1. ordered ZnTe0.875Se0.125 (P-1, #2): ML-r2SCAN+rVV10 ΔE_f -0.54 eV per atom
2. Ca5V3ZnN2O19 (P-1): ML-r2SCAN+rVV10 ΔE_f -2.28 eV per atom
3. a-SiO2 covered by Al: ML-r²SCAN (remark: a learned potential made the glass) unrelaxed W_ad 0.86 J/m2
4. ordered Cd0.2Zn0.8Se0.8S0.2 (Imm2, #44), V(Zn): ML-r2SCAN+rVV10 with HSE06 band edges (remark: further charges may be stable) trap level E_t − E_v (0/−1) 0.65 eV
5. PbSnO3/PbTiO3 heterostructure, strained to BiAl0.25Sc0.75O3 (001): an ML model of a dielectric-dependent hybrid + SOC (remark: this method failed a lab check) E_v(PbSnO3) - E_v(PbTiO3) -0.55 eV
6. WS2(0001) covered by hexagonal CdSe(11-20): ML-r2SCAN+rVV10 with HSE06 band edges E_v(CdSe) - E_v(WS2) -0.61 eV
7. amorphous Zr0.66Hf0.18Ti0.16Ox: ML-r2SCAN+rVV10 (remark: a learned potential made the glass) Young's modulus 140 GPa
8. MnPS4 (C2/m, #12): ML-r2SCAN+rVV10 (remark: without LO-TO splitting) highest phonon wavenumber at q = 0 (without LO–TO splitting) 462 cm⁻¹
9. Ta8Au (I4/mmm, #139), (100) surface plane: ML-RPBE CO adsorption energy (RPBE) -2.66 eV
10. BaFeSn (Cmcm): ML-r²SCAN rigidity modulus 19.5 GPa
11. SrCa3Ge2O8 (P4mm): ML-r2SCAN+U and HSE06 ε_s 19.7
12. amorphous As0.39Se0.24Si0.19S0.18: ML-r2SCAN+rVV10 (remark: a learned potential made the glass) density (d) 3.47 g/cm^3
13. V7Sn4AsPd14Se24 (I4/mmm, #139): ML-r2SCAN+rVV10 K_0 82 GPa
14. Tl2MgSiSe4 (P1, #1): ML-HSE estimated energy gap 2.04 eV
15. hexagonal Co(0001) on NaF(100): ML-r2SCAN+rVV10 with HSE06 band edges (remark: this method failed a lab check) electron barrier height 3.86 eV
16. SrLa2ZnO5 (I4/mcm), temperature: 300: ML-r²SCAN direction-averaged phonon thermal conductivity of the isotopically pure crystal at 300 K from the Boltzmann transport equation with r2SCAN 2.17 W/(m K)
17. amorphous Sb37As6Al57: ML-r²SCAN (remark: a learned potential made the glass) static relative permittivity 17.1
18. Ag2ZrO2F4 (C2/m, #12), (110) surface plane, from the bulk band edges: ML-r2SCAN+rVV10 valence band maximum below the vacuum level 6.78 eV
19. β-Ga2O3/β-Al1.5Ga0.5O3 on β-Ga2O3(−201): an ML model of a dielectric-dependent hybrid + SOC (remark: this method failed a lab check) E_c(β-Al1.5Ga0.5O3) - E_c(β-Ga2O3) 1.21 eV
20. TlHoTe2 (R-3m, #166): ML-r2SCAN+rVV10 m_e* 0.60 m₀
21. body-centered cubic W(110) on a MgO(100) substrate: ML-r2SCAN+rVV10 (remark: this method failed a lab check) work per unit area to separate the interface into two free surfaces 0.94 J/m2
22. Sr3MgSiN4 (Pnna, #52), 300 K: ML-r²SCAN phonon thermal conductivity of the isotopically pure crystal 4.1 W/(m K)
23. ScNbBAsO8 (Imm2, #44), (010) surface plane: ML-r²SCAN valence band maximum below the vacuum level 7.97 eV
24. ordered Zr1.5Ti0.5Si (F-43m, #216), (110) surface plane: ML-r²SCAN surface energy γ 1.90 J/m2
25. PdS(110) on a MoB2(01-12) substrate: ML-r2SCAN+rVV10 (remark: this method failed a lab check) work per unit area to separate the interface into two free surfaces 2.47 J/m2
26. amorphous germanium tantalum oxynitride (Ge0.66Ta0.34O0.91N0.84): ML-r2SCAN+rVV10 (remark: a learned potential made the glass) Young's modulus 106 GPa
27. Nb2NiRh (I4/mmm, #139): ML-r²SCAN estimated energy gap 0.00 eV
28. CsGdSeS (P63mc, #186), (11-20) surface plane, from the bulk band edges: ML-HSE valence band maximum below the vacuum level 4.76 eV
29. MnMoTiO6 (P42nm, #102): ML-r2SCAN+U m_h 2.73 m₀
30. ZnO/In0.25Al0.75N heterostructure, strained to ZnO (0001): ML-HSE06 + SOC (remark: this method failed a lab check) E_c(In0.25Al0.75N) - E_c(ZnO) 0.49 eV
31. film of a-Lu0.7Zr0.3ON0.43 on GaN: ML-r2SCAN with hybrid band edges (remark: a learned potential made the glass; this method failed a lab check) conduction-band offset ΔE_c (Lu0.7Zr0.3O1N0.43 minus GaN) 0.96 eV
32. amorphous Se0.59In0.21Sn0.13Ge0.07: ML-r2SCAN+rVV10 (remark: a learned potential made the glass) density (d) 5.35 g/cm^3